Calculated results with some random noise added

monoclinic ZrO2, Nb_Zr substitution paired with the Zr vacancy by approximate HSE06 → transition level below conduction band (-3/-4) 0.7 eV
Hf0.5Zr0.5O2 in hafnia's polar orthorhombic form, with Hf and Zr in alternate (001) planes, Al_Zr-Y_Zr complex by approximate HSE06 (remark: the host may rearrange around Al_Zr–Y_Zr(+1)) → distance of the +1/0 level below the conduction band 5.01 eV
monoclinic HfO2, nearest-neighbor pair of interstitial F and a S_O substitution by approximate HSE06 (remark: S_O–F_i(+6) can rearrange into a lower defect; S_O–F_i(+6) may not be converged; S_O–F_i(+5) can rearrange into a lower defect; the host may rearrange around S_O–F_i(+5); S_O–F_i(+5) may not be converged; S_O–F_i can rearrange into a lower defect) → CBM-referenced depth of ε(+6/+5) 5.38 eV
α-Al2O3, C_Al-Ge_Al complex by approximate HSE06 (remark: C_Al–Ge_Al(-2) has rearranged away from the named sites; the host may rearrange around C_Al–Ge_Al(-2)) → 0/-2 transition level relative to the CBM (downward) 2.92 eV